Al1 Cr1 Fe1 Ta1 in F$\bar{4}$3m / ML-DFT (r2SCAN) / interband imaginary permittivity ε″ at 0.75 eV 16.7
ordered Ti$_{0.5}$Zr$_{0.5}$Cu$_2$ in F$\bar{4}$3m / ML-DFT (r2SCAN) / interband imaginary permittivity ε″ at 0.75 eV 56
C1 Ge2 La2 N1 Ru4 in P$\bar{6}$m2 / ML-DFT (r2SCAN) / interband imaginary permittivity ε″ at 0.75 eV 30.9
Mg13Ge5Ir2Au3 in P4/mmm / ML-DFT (r2SCAN) / interband imaginary permittivity ε″ at 0.75 eV 39.9
Co2 Ge3 Mn6 in P$\bar{6}$2m / ML-DFT (r2SCAN) / interband imaginary permittivity ε″ at 0.75 eV 37.7
YHf2Ir3 in P4/mmm / ML-DFT (r2SCAN) / interband imaginary permittivity ε″ at 0.75 eV 42.1
Ga11 Ti4 Zn1 in P4mm / ML-DFT (r2SCAN) / interband imaginary permittivity ε″ at 0.75 eV 26.6
La2 Mn3 Na9 P7 in P4/mbm / ML-DFT (r2SCAN) / interband imaginary permittivity ε″ at 0.75 eV 3.09